The ML-estimated energy gap of Sm2Mn0.8Pd0.2NiO6 (room temperature) is 1.39 eV.

The ML-estimated band gap of Mn0.13TePb0.87 is 0.29 eV.

Rb2Ba0.97Zn0.03Nb2Se11's room-temperature ML-estimated forbidden gap is 1.57 eV.

Note that the room-temperature ML-estimated band gap of EuNaFe3SnS7 is 0.94 electron-volts.

ML-estimated lattice parameter c of hexagonal Sr5Re3BrO18 (space group P6_3cm, hexagonal) is 12.80 ångströms at RT.

Sb2O2S: ML-estimated volume per atom = 18.74 Å³

Here we consider CaYSi4N7, which has an ML-estimated bandgap of 5.50 eV.

NH4Be2(RhO3)F2, ML-estimated volume per atom V₀: 8.92 Å³ (RT)

Just to confirm, the room-temperature ML-estimated polycrystalline Young's modulus of Mg3Sc0.0392Bi0.4508Sb1.5Te0.01 is 34.9 GPa.

Typical ML-estimated band gap of GaAg3P2: 0.68 electron volts

One useful number: monoclinic CsDySeCl2O3 (P2_1/c, monoclinic) has an ML-estimated mean atomic volume of 24.0 Å³.

Using Fe3ONSe2? Its ML-estimated volume modulus is 61 GPa.

ML-estimated Debye temperature θ_D of BaCd2Se3 at 300 K: 141 K

At ambient conditions the ML-estimated band gap of In0.06Ga0.94As is 1.21 eV.

Pnma SBi2SeP2 / ML-estimated enthalpy of formation / -0.16 eV per atom

Table 1. Selected properties of CsTe2Bi. ML-estimated fundamental gap: 0.37 eV